Provenance: each value below was estimated by a machine-learned model emulating the named method, and none was calculated or measured. Some random noise has been added.

The defect-defect binding energy for a single H atom replacing O with substitutional In on the Sn site as its nearest neighbour in rutile SnO2 (remark: all defects neutral), according to surrogate HSE06, is about 1.43 eV.
The surrogate r2SCAN number for the best-site segregation energy of S on a host lattice site at the interface of SiGe(110) with an overlayer of Ba (remark: an idealized interface) is -3.51 eV.
For the defect-defect binding energy for one Ba atom in place of a host Ge atom next to one As atom in place of a host Ge atom in SiGe (remark: all defects neutral), the surrogate HSE06 value is 1.2 eV.
System: an interface holding an amount of Cl equivalent to 1.12 ML between Sn(100) and anti-anatase-type Mo2N(101) (remark: this method has passed no lab check, and failed one on pairs that react); functional: surrogate r2SCAN+rVV10; relaxed separation work (lower of the values for leaving the impurity on the film or on the substrate): about 0.6 J/m2.
Checked the surrogate HSE06 neutral-pair binding energy for a pair of adjacent defects in fluorite CeO2 comprising the Ta interstitial and an extra Cl atom between lattice sites and got 2.8 eV.
Our surrogate HSE06 estimate of the pair stabilization energy (energy saved by combining two neutral defects into a neutral complex) for the centre in Al2O3 (R-3c) resulting from the capture of an extra W atom between lattice sites by the O vacancy is about 4.3 eV.
In the case of substitutional W on the Ga site next to an interstitial Mn atom in zinc-blende GaAs, the binding energy (neutral pair relative to its separate neutral parts, positive if bound) from surrogate HSE06 is 1.6 eV.
Q: What is the surrogate HSE06 defect-defect binding energy for the first-neighbour pair formed by a vacancy left by a missing O atom and a single Nb atom replacing Ga in crystalline InGaZnO4, with Ga and Zn ordered in rows (remark: all defects neutral)? A: -0.4 eV.
